Properties predicted by machine learning for materials that may not exist

Crystal	Space group	Case	Functional	Remark	Result
monoclinic AgZnGaSe3	Cm, no. 8	(010)-oriented surface, from the bulk band edges	ML-r2SCAN+rVV10	-	ionization energy 5.27 eV
monoclinic BrTa7Nb2C9	P2/m, no. 10	-	ML-r2SCAN	-	bulk modulus 193 GPa
LuScAl2O6	Pmn21	-	ML-r2SCAN	without LO-TO splitting	top optical phonon 743 cm-1
triclinic Ba2PaCuSnGe4Pd	P1, no. 1	-	ML-r2SCAN	-	bulk modulus 66 GPa
rhombohedral NiZn2O3	R3m, no. 160	-	ML-G0W0 with spin-orbit coupling	-	predicted band gap 1.95 eV
hexagonal As2Si3O9	P63/m, no. 176	-	ML-r2SCAN and r2SCAN+rVV10	-	static permittivity 5.77
orthorhombic Y3Ga9Pb3Au2	Immm, no. 71	-	ML-r2SCAN	-	predicted band gap 0.00 eV
orthorhombic KNa2BO3	Pmmn, no. 59	Be at the B position (Be(B))	ML-HSE06	further charges may be stable	transition level above valence band (0/-1) 1.51 eV
cubic MgZrOsSn	F-43m, no. 216	temperature: 300	ML-r2SCAN	-	mean lattice thermal conductivity with one isotope of each element at 300 K by the Boltzmann equation in r2SCAN 6.8 W/(m K)
amorphous Fe56Co21B19Hf4	-	-	ML-r2SCAN	a learned potential made the glass	formation energy -0.01 eV/atom
monoclinic PbSn(PO4)2	P21/c, no. 14	-	ML-r2SCAN	-	bulk modulus 62 GPa
trigonal Zr2In9	P-3m1, no. 164	(10-10)-oriented surface	ML-r2SCAN	-	work function 4.08 eV
Pd5In3/Ge(111) stack	-	-	ML-r2SCAN with HSE06 band edges	this method failed a lab check	electron barrier 0.65 eV
cubic LaHO	F-43m, no. 216	-	ML-r2SCAN	-	hole mass 2.11 m_e
monoclinic CuNbO3(021)/hexagonal MoTe2(0001)	-	-	ML-r2SCAN+rVV10 with HSE06 band edges	-	valence offset (film less substrate) -1.12 eV
orthorhombic Na3La2(BO3)3	Amm2, no. 38	-	ML-r2SCAN	-	predicted band gap 4.41 eV
rhombohedral In3TaS2	R3m, no. 160	(11-20)-oriented surface	ML-r2SCAN+rVV10	-	surface energy 0.60 J/m2
orthorhombic CaTiO3	Pnma, no. 62	Si interstitial (Si(i))	an ML model of the study of a defect (r2SCAN, against HSE06's band edges)	further charges may be stable	defect's formation energy in mid-gap, under the growth that favours it -2.69 eV
TaPt2/Si(001) stack	-	-	ML-r2SCAN with HSE06 band edges	this method failed a lab check	electron barrier 0.63 eV
Ag3Sb/AlP(001) stack	-	-	ML-r2SCAN	-	interface energy 0.84 J/m²
crystalline HfMoC2 in contact with amorphous HfO2	-	-	ML-r2SCAN	a learned potential made the glass; this method failed a lab check	effective work function 4.15 eV
interface of GaSb0.75As0.25 with Al0.1875In0.8125As, strained to GaAs0.25Sb0.75 (110)	-	-	ML-HSE06 with spin–orbit coupling	this method failed a lab check	electron barrier from the first layer into the second -0.45 eV
amorphous Si–Y–O–N (21.1 at.% Si, 18 at.% Y, 44.5 at.% O and 16.5 at.% N)	-	-	ML-HSE06	a learned potential made the glass	predicted gap with tail states 4.50 eV
monoclinic SrYTiO3F3	Pc, no. 7	-	ML-r2SCAN+rVV10	-	bulk modulus 111 GPa